P63/mmc Mg(0001) on Fm-3m CaO(100), fit 2 was studied in ML-r²SCAN+rVV10 with HSE06 band edges (remark: this method failed a lab check), where its electron barrier equals 1.79 eV.
Within ML-r²SCAN+rVV10 with HSE06 band edges, orthorhombic SrSn(010) on top of CsBrF2(11-20) [R-3m] (remark: this method failed a lab check) is found to have an electron barrier of 0.92 eV.
Pm-3n V3Si(110) on P63/mmc K3Bi(0001), fit 2 was studied in ML-r²SCAN+rVV10 with HSE06 band edges (remark: this method failed a lab check), where its electron barrier equals -0.47 eV.
Within ML-r²SCAN+rVV10 with HSE06 band edges, tetragonal Ta2B(001) on top of hexagonal LaBr3(11-20) (remark: this method failed a lab check) is found to have an electron barrier of 1.19 eV.
Within ML-r²SCAN+rVV10 with HSE06 band edges, Fm-3m Fe3Al(110) on P4/nmm CaHCl(001) (remark: this method failed a lab check) is found to have an electron barrier of 1.83 eV.
Within ML-r²SCAN+rVV10 with HSE06 band edges, CsCl-type ThTe(100) on top of hexagonal AlN(10-10) (remark: this method failed a lab check) is found to have an electron barrier of 2.25 eV.
Within ML-r²SCAN+rVV10 with HSE06 band edges, P6/mmm ZrB2(10-11) on R-3c Al2O3(0001) (remark: this method failed a lab check) is found to have an electron barrier of 4.35 eV.
Within ML-r²SCAN+rVV10 with HSE06 band edges, hexagonal AuSn(10-11) on top of tetragonal SnF4(001) (remark: this method failed a lab check) is found to have an electron barrier of 0.01 eV.
Within ML-r²SCAN+rVV10 with HSE06 band edges, TiSi2(001) [Cmcm] on top of trigonal CaZn2As2(0001) (remark: this method failed a lab check) is found to have an electron barrier of 0.95 eV.
Within ML-r²SCAN+rVV10 with HSE06 band edges, Fd-3m LaRu2(100) on Pnma ScAlO3(100) (remark: this method failed a lab check) is found to have an electron barrier of 2.22 eV.
Within ML-r²SCAN+rVV10 with HSE06 band edges, fcc Au(100) on top of hexagonal Mg3BN3(10-10) (remark: this method failed a lab check) is found to have an electron barrier of 1.65 eV.
Within ML-r²SCAN+rVV10 with HSE06 band edges, CsCl-type ThTe(110) on top of tetragonal AgInS2(110) (remark: this method failed a lab check) is found to have an electron barrier of -0.13 eV.